Neural-network predictions for known or invented materials

Q: What does ML-r2SCAN meta-GGA give for the (112) surface plane of monoclinic Cs3K2OsO6 (cesium potassium osmium oxide) (C2/m, no. 12)?
A: The surface formation energy is 0.30 J m-2.

Q: What does ML-r2SCAN meta-GGA give for monoclinic TlCuHfSe3 (thallium copper hafnium selenide) (P21/m, no. 11) (temperature: 300)?
A: The isotropic average of the lattice thermal conductivity tensor at 300 K without isotopic disorder (phonon Boltzmann equation, r2SCAN meta-GGA) is 0.77 W/mK.